Neural-network predictions for real and hypothetical materials (not first-principles results):

ML-r2SCAN+rVV10 run on glassy As0.48Se0.27S0.25 (remark: a learned potential made the glass) finished: density = 3.91 g/cm³